ML-r2SCAN meta-GGA predicts that BiNSr3 (P6_3mc) has a shear modulus of elasticity of 24 GPa. ML-r2SCAN+U gives SrCeCl5 (C2/c) a shear modulus of elasticity of 17 GPa. ML-r2SCAN meta-GGA gives Bi2BrDyO4 (P4/mmm) a shear modulus of elasticity of 42 GPa. ML-r2SCAN meta-GGA gives AuGa6Mn8Zn26 (Cmmm) a shear modulus of elasticity of 46 GPa. ML-r2SCAN meta-GGA predicts that Ba6N4Sn2Ta3 (Pm) has a shear modulus of elasticity of 22 GPa. ML-r2SCAN+rVV10 gives AuHfReSi2 (I4mm) a shear modulus of elasticity of 85 GPa. ML-r2SCAN meta-GGA predicts that AuSeTeY (P3m1) has a shear modulus of elasticity of 15 GPa. ML-r2SCAN+rVV10 gives IrS4Ta (Pmn2_1) a shear modulus of elasticity of 27 GPa. ML-r2SCAN meta-GGA predicts that Be2CuInS4 (I-42m) has a shear modulus of elasticity of 43 GPa. ML-DFT (PBEsol) gives Sc2Ge3Mo3N8 (P-1) a shear modulus of elasticity of 100 GPa. ML-r2SCAN meta-GGA gives Fe6Ir9K2MnSi5W2 (P3) a shear modulus of elasticity of 40 GPa. ML-r2SCAN+rVV10 predicts that BaO16Sr15 (Im-3m) has a shear modulus of elasticity of 60 GPa.